# Approximate values from a learned model for possibly hypothetical materials

ML-r2SCAN+rVV10 run on CuAu(101)/B-ended scandium diboride (11−21) stack (remark: this method failed a lab check) finished: work of separation = 3.03 J/m²
ML-DFT-r2SCAN run on amorphous SiO2/HfO2 with an oxide layer of 75% Ba and 25% La (remark: a learned potential made the glass; this method failed a lab check; the HfO2 is largely crystalline) finished: threshold shift = -1.213 V